Surrogate-model predictions for real and hypothetical materials

ML-r2SCAN meta-GGA gives a Mg2Y/Si(111) Schottky contact an interfacial energy per unit area (γ_int) of -0.18 J/m^2.
ML-r2SCAN meta-GGA predicts that a NbN/GaP(001) Schottky contact has an interfacial energy per unit area (γ_int) of 0.68 J/m^2.
ML-r2SCAN meta-GGA predicts that a Nb4N5/Si(110) Schottky contact, with interfacial Ga has an interfacial energy per unit area (γ_int) of 1.36 J/m^2.
ML-r2SCAN meta-GGA gives a Ni3Si/AlGaN2(10-10) Schottky contact an interfacial energy per unit area (γ_int) of 2.03 J/m^2.
ML-r2SCAN meta-GGA predicts that PdSi on BeTe(110) has an interfacial energy per unit area (γ_int) of 0.98 J/m^2.
ML-r2SCAN meta-GGA predicts that an YSn3/AlN(0001) Schottky contact has an interfacial energy per unit area (γ_int) of 1.13 J/m^2.
ML-r2SCAN meta-GGA predicts that a Co2Si/Ge(001) Schottky contact has an interfacial energy per unit area (γ_int) of 1.44 J/m^2.
ML-r2SCAN meta-GGA predicts that an AuPb2/α-Ga2O3(0001) Schottky contact has an interfacial energy per unit area (γ_int) of 1.13 J/m^2.
ML-r2SCAN meta-GGA predicts that an ErAs/InAlAs2(001) Schottky contact has an interfacial energy per unit area (γ_int) of 0.78 J/m^2.
ML-r2SCAN meta-GGA gives a Tl/Ge(001) Schottky contact an interfacial energy per unit area (γ_int) of 0.69 J/m^2.
ML-r2SCAN meta-GGA predicts that a TiGe2/GaAs(110) Schottky contact has an interfacial energy per unit area (γ_int) of 0.98 J/m^2.
ML-r2SCAN meta-GGA gives ZrNi3 on AlGaSb2(110) an interfacial energy per unit area (γ_int) of 0.69 J/m^2.